Neural-network predictions.

Within ML-r2SCAN, CrPtIn₂ [P3̄m1] is found to have a predicted band gap of 0.00 eV.
KMo4Pt3S10N14 [P3] was studied in ML-r²SCAN+rVV10, where its predicted band gap equals 0.00 eV.
Within ML-r²SCANh, Tl₂HgSnTe₄ [I4̄2m] is found to have a predicted band gap of 0.86 eV.
B₁₆H₈F₄I₂N₄ [P1̄] was studied in ML-r²SCAN+rVV10, where its predicted band gap equals 2.96 eV.